Machine-learning estimates, not calculations

| Crystal | Symmetry | System | Method | Complex binding energy (positive = bound) for Si_C^{×} + Co_i^{•} -> (Si_C–Co_i)^{•} [eV] |
|---|---|---|---|---|
| 4H-SiC | P63mc, no. 186 | Si–Co defect pair (Si_C–Co_i) | ML-predicted hybrid DFT (HSE06) | 0.5 |